Surrogate-model predictions

Im-3m W(111) on Fd-3m Si(111) was studied in ML-estimated r2SCAN+rVV10 (remark: this method failed a lab check: work of separation), where its work per unit area to separate the interface into two free surfaces equals 4.5 J m-2.